Estimates, from a fitted model

For each compound: ML-estimated Debye temperature [K]; ML-estimated enthalpy of formation ΔH_f [eV/at.]; ML-estimated bulk modulus B [GPa]; ML-estimated heat conductivity [W/(m K)]
LuCr6Si6, 616 -0.38 153 5.2
LuZn3 [Pm-3m], 291 -0.38 83 34.9
Ba3Ta0.4Nb1.6ZnO9, 378 -3.1 142 2.11
SmGe3Ir5, 283 -0.53 210 7.8
NiSnPt2S4, 255 -0.48 95 3.78
Sr2GaIrO6 [P21/c], 382 -2.2 174 2.61
Tb0.33Mg0.67, 274 -0.12 44.4 15.3
FeAu0.15Pt0.85, 294 -0.19 207 47.2
SiMo5P2, 462 -0.49 253 15.5
Nb3B, 451 -0.38 222 30.1
Ba2Mn2CuAs2O2, 259 -1.5 63 2.08
GaPt2Pb, 188 -0.46 127 19.5
Ta0.8Zr0.2, 232 -0.03 167 21.4
SrFe2Ir9, 302 -0.12 241 13.2
CrSn, 316 0.00 76 4.73
V4Bi6S7, 188 -0.62 60 1.47
RbAgZrS3, 220 -1.4 38.3 0.76
Bi3MnPd, 112 -0.18 46.0 7.9
Yb5Ga3, 181 -0.50 40.6 1.69
MoN2, 745 -0.25 333 56
Co2.64Si0.2Sn0.8Te2, 253 -0.21 74 1.78
SrGa2Sb2, 236 -0.55 49.5 3.18
BiTmZr, 196 -0.70 78 10.1
K3Zn2TaO6, 342 -2.3 72 1.48